Bi-doped Pd at 600 K by ML-r2SCAN -> Gibbs free energy of grain boundary segregation -0.41 eV
amorphous Si59Y41 oxynitride with 36% N by ML-r2SCAN with HSE06's shift (remark: a learned potential made the glass; this method failed a lab check) -> predicted optical band gap (Tauc) 4.67 eV